Q: What does ML-r2SCAN with HSE06 band edges give for the MgLa/BeTe(001) interface (remark: this method failed a lab check)?
A: The Schottky barrier to the conduction band is 1.03 eV.

Task: estimate the ML-r2SCAN+rVV10 result for Zr(0001) on Mg-ended KMgF3(001) (cubic perovskite structure) (remark: this method failed a lab check).
Answer: interfacial work of separation 0.84 J/m^2

Task: estimate the ML-r²SCAN result for GeCHCl (P3m1).
Answer: compression modulus 27.1 GPa

Q: What does ML-r2SCANh give for TlAgPbAs2S5 (P-1) (remark: without LO-TO splitting)?
A: The top zone-centre optical mode is 380 cm⁻¹.

Task: estimate the ML-r²SCAN result for orthorhombic Li3Sr2NbN4 (Pnnm).
Answer: heat of formation -1.03 eV per atom

Task: estimate the ML-r²SCAN result for a (10-10)-oriented hexagonal CaZrP3IrO11 surface (P63/mmc).
Answer: IP 5.63 eV

Task: estimate the ML-r2SCAN+U result for tetragonal Al2CdCuO5 (P4222).
Answer: estimated band-gap energy 1.99 eV

Task: estimate the ML-r²SCAN result for a (101)-oriented tetragonal GdPt2Rh2 surface (P4/nmm).
Answer: surface formation energy 1.85 J/m^2